Machine-learning estimates, not calculations

{"formula": "Os(10-10) (P6_3/mmc) on top of Mo3Te4(10-11) (R-3)", "xc": "ML-r2SCAN+rVV10", "interfacial work of separation [J/m^2]": 2}
{"formula": "BiSe2(10-1) (C2/m) on top of GaSb(100) (F-43m)", "xc": "ML-r2SCAN+rVV10", "interfacial work of separation [J/m^2]": 0.98}
{"formula": "YPt2(111) (Fd-3m) on top of Ni5Ge3(100) (C2)", "xc": "ML-r2SCAN+rVV10", "interfacial work of separation [J/m^2]": 3.5}
{"formula": "Sr(0001) (P6_3/mmc) on top of CuAl(001) (C2/m)", "xc": "ML-r2SCAN+rVV10", "interfacial work of separation [J/m^2]": 2.15}
{"formula": "ScGe(111) (Cmcm) on top of HfMo2(100) (Fd-3m)", "xc": "ML-r2SCAN+rVV10", "interfacial work of separation [J/m^2]": 3.54}
{"formula": "P6/mmm Li3N(10-10) on I41/a CaWO4(101)", "xc": "ML-r2SCAN+rVV10", "interfacial work of separation [J/m^2]": 1.17}
{"formula": "Pt(111) on PbWO4(001) (scheelite structure)", "xc": "ML-r2SCAN+rVV10", "remark": "this method failed a lab check: a work of adhesion's change between two substrates", "interfacial work of separation [J/m^2]": 0.77}
{"formula": "TiW(110) (Fd-3m) [bcc (110)] on top of Au(110) (Fm-3m)", "xc": "ML-r2SCAN+rVV10", "interfacial work of separation [J/m^2]": 3.75}